formula  symmetry  system  theory  remark  transition level above valence band (+1/0) [eV]
NbPrO<sub>4</sub>  No. 88  Nb<sub>i</sub> center  ML-r2SCAN with HSE06 band edges  further charges may be stable; 4f levels left out  4.31
Al<sub>2</sub>MgO<sub>4</sub>  No. 62  N<sub>O</sub> center  ML-HSE06  further charges may be stable  0.80
F<sub>2</sub>PtH<sub>6</sub>  No. 225  Pt<sub>i</sub> center  ML-r2SCAN with HSE06 band edges  further charges may be stable  2.17
Cu2S  P43212  In on Cu's site  ML-r2SCAN with HSE06 band edges  further charges may be stable  1.19
Nb<sub>4</sub>SnBa<sub>6</sub>O<sub>18</sub>  No. 166  Y<sub>Ba</sub> center  ML-HSE06  further charges may be stable  4.06
TiSrSiO<sub>5</sub>  No. 15  Nb<sub>Ti</sub> center  ML-HSE06  further charges may be stable  3.75
Sc<sub>2</sub>TlIO<sub>8</sub>  No. 65  O<sub>i</sub> center  ML-HSE06  further charges may be stable  1.22
GeS2  I41/acd  Ce on Ge's site  ML-r2SCAN+rVV10 with HSE06 band edges  further charges may be stable  0.37